Machine-learning estimates, not calculations

At the ML-HSE06 level, the Na_Hf-Sc_Zr pair in Hf0.5Zr0.5O2 in hafnia's polar orthorhombic form, with Hf and Zr in alternate (001) planes shows a binding energy (positive if they attract) (Na_Hf(-3) + Sc_Zr(-1) → Na_Hf–Sc_Zr(-4)) of -0.4 eV.
According to surrogate HSE06, a nearest-neighbor pair of interstitial Fe and I on the P site in zinc-blende InP has a binding energy of the pair in charge state 0 of 0.2 eV.
At the ML-estimated HSE06 level, an extra, interstitial Cl atom beside Sn substituting for Al in wurtzite AlN shows a neutral-state association energy of 2.35 eV.
According to estimated HSE06, Au occupying one Si site adjacent to Be substituting for Si in diamond cubic Si (space group Fd-3m) has a binding energy (positive if they attract) (Fermi level at the conduction band's bottom) of 0.07 eV.
According to ML-predicted HSE06, a nearest-neighbor pair of gallium at a cadmium site and boron replacing a cadmium atom in zinc-blende CdTe has a binding energy for all-neutral constituents of -0.18 eV.
At the ML-estimated HSE06 level, the K_i defect with the Mo-on-Ga substitution as its nearest neighbour in β-Ga2O3 shows a stabilization energy of the pair in Mo_Ga(+1) + K_i(+1) → Mo_Ga–K_i(+2) of -0.32 eV.
At the ML-HSE06 level, a nearest-neighbor pair of a H atom at an interstitial site and a Ga atom occupying a Zn site in crystalline InGaZnO4, with Ga and Zn ordered in rows shows a binding energy (positive if they attract) (Ga_Zn(+1) + H_i(+1) → Ga_Zn–H_i(+2)) of -0.49 eV.
At the surrogate HSE06 level, the C vacancy and Sc at a site normally held by C side by side in C (space group Fd-3m) shows a binding energy, neutral complex from neutral partners of 8.62 eV.
At the ML-predicted HSE06 level, C on O's site next to W on Zr's site in monoclinic ZrO2 shows a binding energy (positive if they attract) (C_O(-2) + W_Zr(+2) → C_O–W_Zr(0)) of 2.79 eV.
According to surrogate HSE06, the As_O-F_O complex in rutile SnO2 has a complex binding energy, As_O(+5) + F_O(+1) → As_O–F_O(+6) of -1.18 eV.
At the ML-HSE06 level, the Li_i defect with substitutional Ge on the Al site as its nearest neighbour in α-Al2O3 (space group R-3c) shows a fixed-charge binding energy for Ge_Al(-1) + Li_i(-1) → Ge_Al–Li_i(-2) of 2.01 eV.
According to ML-HSE06, substitutional Te on the P site next to substitutional Te on the P site in zinc-blende GaP has a charge-conserving binding energy for Te_P(+1) + Te_P(+1) → Te_P–Te_P(+2) of -0.41 eV.